Machine-learning estimates, not calculations

Within ML-estimated r2SCAN+rVV10, Cu(001)/rock salt-type NaF(110) (remark: this method failed a lab check: a work of adhesion's change between two substrates) is found to have a work of separation of 0.57 J/m².
tetragonal ZrSiSe(001) on top of pyrochlore Bi2Ir2O7(100) was studied in ML-estimated r2SCAN+rVV10, where its work of separation equals 0.68 J/m².
Fm-3m Rh(111) on Fm-3m K2Te(111) was studied in ML-estimated r2SCAN+rVV10 (remark: this method failed a lab check: work of separation), where its work of separation equals 1.11 J/m².
CuPd(110) on TiSi2(001) (C54 structure) was studied in ML-estimated r2SCAN+rVV10 (remark: this method has passed no lab check, and failed one on pairs that react), where its work of separation equals 3.77 J/m².